Neural-network predictions for possibly hypothetical materials

1. zinc thorium nitride (ZnThN2) (Pna21): ML-r2SCAN meta-GGA polaron mass for electrons 1.0 m_0